Calculated results with some random noise added

{"formula": "bixbyite In2O3", "sg": "Ia-3", "case": "Si on In's site next to Zr on In's site", "xc": "approximate HSE06 hybrid DFT", "binding energy (energy released on pairing) for neutral pair from neutral constituents [eV]": -0.34}
{"formula": "cubic Si (silicon)", "sg": "Fd-3m", "case": "Na hopping between interstitial positions, diamond-cubic, charge state +1", "xc": "approximate HSE06 hybrid DFT", "ΔEm for 3D migration [eV]": 1.57}
{"formula": "sapphire (alumina)", "case": "V_Al–Ca_Al", "xc": "approximate HSE06 hybrid DFT", "remark": "Ca_Al–v_Al(0) can rearrange into a lower defect; Ca_Al–v_Al can rearrange into a lower defect; the host may rearrange around v_Al(+1); v_Al can rearrange into a lower defect", "binding energy (energy released on pairing) for Ca_Al′ + V_Al• -> (Ca_Al-V_Al)× [eV]": 1.73}
{"formula": "zinc blende gallium arsenide", "sg": "F-43m", "case": "O_As–Ga_As", "xc": "approximate HSE06 hybrid DFT", "binding energy (energy released on pairing) for neutral pair from neutral constituents [eV]": 1.42}